A machine-learned model estimated all of the following values to approximate the stated functional; they are not calculations or measurements. Some random noise has been added.

For the pair dissociation energy (energy needed to split the neutral pair into isolated neutral defects) for the 1NN complex of an interstitial Zn atom with one Ta atom in place of a host Al atom in zinc-blende AlAs, the ML-HSE06 value is about 0.72 eV.
As for silicon with N substituting for Si sitting right next to the Ag_Si substitutional defect, the binding energy (separated minus paired, all defects neutral) with ML-HSE06 comes out at about 2.00 eV.
Within ML-HSE06, the defect-pair binding energy (all species neutral, positive for attraction) for a pair of adjacent defects in rhombohedral LaAlO3 comprising vanadium at a site normally held by La and the Pd-on-Al substitution comes to 1.9 eV.
We report the ML-HSE06 binding energy (neutral pair relative to its separate neutral parts, positive if bound) for N at an interstitial site adjacent to substitutional In on the Ge site in Ge as 0.9 eV.
Turning to the Ni(001)/Al2O3(11-20) (corundum structure) interface with 1.3e15 C atoms per square centimetre (remark: this method failed a lab check: a work of adhesion's change between two substrates), the ML-r2SCAN+rVV10 impurity-modified work of separation amounts to 0.35 J/m2.
Here the neutral-pair binding energy for the vanadium interstitial and Nb substituting for Al in adjacent positions in the θ-Al2O3 lattice is given by ML-HSE06 as 2.0 eV.
ML-r2SCAN | Tl(0001) on TaN-ended ε-TaN-type TaN(11-21) with F at 1.20 monolayer coverage between them (remark: not checked against measurements) | relaxed separation work | 0.3 J/m2
The ML-r2SCAN+rVV10 functional places the separation energy per unit area (after relaxation, impurity kept on the side that minimizes the energy) for the interface between Sn(100) and rutile-type SnO2(101) containing a sheet density of 2.8e14 Cl atoms per cm² (remark: this method failed a lab check: a work of adhesion's change between two substrates) at 0.9 J/m².
ML-HSE06 predicts the neutral complex binding energy for a pair of adjacent defects in silicon comprising interstitial O and one Sr atom in place of a host Si atom to be 1.6 eV.
Using ML-HSE06, we find that the pair dissociation energy (energy needed to split the neutral pair into isolated neutral defects) for CaF2 containing N at a site normally held by F and Ag at an interstitial site as nearest neighbours is about 5.48 eV.
Density functional theory with ML-HSE06 puts the pairing energy (isolated neutral defects minus neutral pair, positive if bound) for one Fe atom in place of a host Ge atom and an extra Al atom between lattice sites in adjacent positions in the SiGe (F-43m) lattice at 2.77 eV.
